Machine-learning estimates, not calculations

We ran surrogate r2SCAN+rVV10 on P4/nmm LaCuOSe(100) on Fm-3m LiI(110) and found that its ideal work of separation (W_sep) is 0.61 J/m².
When cubic LaAlO3(110) covered by tetragonal BAsO4(100) is calculated with surrogate r2SCAN+rVV10, the ideal work of separation (W_sep) is 0.9 J/m².
We ran surrogate r2SCAN+rVV10 on tetragonal TiH2(101) covered by cubic Pd(110) and found that its ideal work of separation (W_sep) is 3.49 J/m².
We ran surrogate r2SCAN+rVV10 on I41/amd WB(001) on I4/m Ti5Se4(110) and found that its ideal work of separation (W_sep) is 1.66 J/m².
We ran surrogate r2SCAN+rVV10 on cubic LaBi(100) covered by hexagonal BaAg5(11-21) and found that its ideal work of separation (W_sep) is 1.1 J/m².
When triclinic Nb2Se9(010) covered by orthorhombic ScAlO3(100) is calculated with surrogate r2SCAN+rVV10, the ideal work of separation (W_sep) is 0.64 J/m².
We ran surrogate r2SCAN+rVV10 on the rhombohedral MoB2-structured MoB2(01−12)/Ag(001) interface (remark: this method has passed no lab check, and failed one on pairs that react) and found that its separation work is 2.45 J/m².
We ran surrogate r2SCAN+rVV10 on hexagonal Os(10-11) covered by orthorhombic PtGe2(010) and found that its ideal work of separation (W_sep) is 3.74 J/m².
When trigonal SrZn2P2(0001) covered by rhombohedral Y2C(10-14) is calculated with surrogate r2SCAN+rVV10 (remark: this method failed a lab check: work of separation), the ideal work of separation (W_sep) is 1.96 J/m².
When Pm-3m TiTc(100) on C2/m HgCdO2(11-1) is calculated with surrogate r2SCAN+rVV10 (remark: this method failed a lab check: work of separation), the ideal work of separation (W_sep) is 4.63 J/m².
We ran surrogate r2SCAN+rVV10 on P6/mmm ThIr5(10-10) on Cmcm Pd3Te2(010) and found that its ideal work of separation (W_sep) is 2.8 J/m².
When the MnP-structured PdSi(011)/Ti(0001) interface is calculated with surrogate r2SCAN+rVV10 (remark: this method has passed no lab check, and failed one on pairs that react), the separation work is 3.96 J/m².